ML estimates for known or invented materials (not calculations).

Formula; Symmetry; Case; Method; Remark; Result
ZrNCl monolayer/ZrSiS; -; -; ML-r2SCAN+rVV10; -; unrelaxed work of separation W_sep 0.2 J/m^2
ordered HgSn0.5Si0.5P2; I-4, tetragonal; vacant mercury site, in the growth that favours it most; ML-r2SCAN with HSE06 band edges; further charges may be stable; defect formation energy at mid-gap 1.5 eV
hexagonal AuSn(10-11) covered by tetragonal InGaAs2(100) [zincblende (110)]; -; -; ML-r2SCAN+rVV10; this method failed a lab check; ideal work of separation 1.2 J/m^2
rhombohedral PdCoO2(0001)/high-temperature BaGeO3(001) contact; -; -; ML-r2SCAN+rVV10 with HSE06 band edges; this method failed a lab check; electron barrier height 0.9 eV
tetragonal SnF4(001) covered by orthorhombic ScGe(010); -; -; ML-r2SCAN+rVV10; this method failed a lab check; ideal work of separation 2.6 J/m^2
Mg2In8Ga; P4/mmm, tetragonal; -; ML-r2SCAN; -; ω_p 7.3 eV
chalcopyrite AgAlTe2(110) covered by wurtz-stannite Cu2MgSiSe4(010); -; -; ML-r2SCAN+rVV10; this method failed a lab check; ideal work of separation 0.3 J/m^2
K2Rh3S6; C2/m, monoclinic; -; ML-rev-vdW-DF2; -; heat of formation -0.7 eV/atom
La2SiO5(−101) with an Au(111) overlayer; -; -; ML-r2SCAN+rVV10 with HSE06 band edges; -; electron barrier height 3.7 eV
ScInS3; Cmc21; F on S's site; ML-HSE06; further charges may be stable; (0/-) CTL above the VBM 1.8 eV
a-Si0.88La0.09Y0.03O1.41N0.35; -; -; ML-HSE06; a learned potential made the glass; estimated band gap including tail states 4.7 eV
(100) Sr3Ag4Al2 surface; C2/m, monoclinic; -; ML-r2SCAN; -; surface energy per unit area 0.7 J/m^2
(010) Sc3InGa12O24 surface; Cm, monoclinic; -; ML-r2SCAN; -; surface energy per unit area 1.6 J/m^2
Li2RaRh(AsO4)2; P-3, trigonal; -; ML-r2SCAN; -; hole effective mass m_p* 9 m₀
a-Al2O3–SiO2–ZnO (39.9 mol% Al2O3, 54.5 mol% SiO2, 5.6 mol% ZnO); -; -; ML-r2SCAN+rVV10; a learned potential made the glass; E-modulus 105 GPa
Sc3Pd5In; P63/mcm, hexagonal; In_Pd + Pd_In antisite pair, charge: 0; ML-r2SCAN; -; energy required to interchange two atoms on nearby lattice sites 0.9 eV